Mg2V3Bi4 (space group Fmmm) by ML-r2SCAN meta-GGA → enthalpy of formation -0.04 eV atom⁻¹
BiCuTe (space group C2/m) by ML-r²SCAN+rVV10 → enthalpy of formation -0.02 eV atom⁻¹
Pt₂IrSi (space group P6₃mc) by ML-r2SCAN meta-GGA → enthalpy of formation -0.44 eV atom⁻¹
KPa2Al4SiAg3 (space group P4/mmm) by ML-r2SCAN meta-GGA → enthalpy of formation -0.23 eV atom⁻¹
Y₆TaAl₂CuAg₂ (space group P4mm) by ML-r2SCAN meta-GGA → enthalpy of formation -0.23 eV atom⁻¹
C₅H₃BrCuNS (space group P2₁/c) by ML-r²SCAN+rVV10 → enthalpy of formation 0.01 eV atom⁻¹
Sc₅Ti₂V₂As₂P₂Au₅ (space group Amm2) by ML-r2SCAN meta-GGA → enthalpy of formation -0.95 eV atom⁻¹
Fr₃HfH₇ (space group Fmm2) by ML-r2SCAN meta-GGA → enthalpy of formation -0.32 eV atom⁻¹
Y₄RhSe₃ (space group I4̄3m) by ML-r2SCAN meta-GGA → enthalpy of formation -1.72 eV atom⁻¹
PbTe₇Sn₈O₃₂ (space group P1) by ML-HSE06 hybrid DFT → enthalpy of formation -1.23 eV atom⁻¹
In5Sn2Pd10Pt3 (space group R-3m) by ML-r2SCAN meta-GGA → enthalpy of formation -0.50 eV atom⁻¹
CaBiSi₂ (space group P4/mmm) by ML-r2SCAN meta-GGA → enthalpy of formation -0.08 eV atom⁻¹
Sc2GaRh3 (space group C2/m) by ML-r2SCAN meta-GGA → enthalpy of formation -1.00 eV atom⁻¹
Ta₂NbC₂ (space group C2) by ML-r2SCAN meta-GGA → enthalpy of formation -0.66 eV atom⁻¹
Y₃Pt₄Si₂ (space group C2/m) by ML-r2SCAN meta-GGA → enthalpy of formation -1.28 eV atom⁻¹
HfV₂O₇ (space group P6₃/mmc) by ML-r²SCANh → enthalpy of formation -2.91 eV atom⁻¹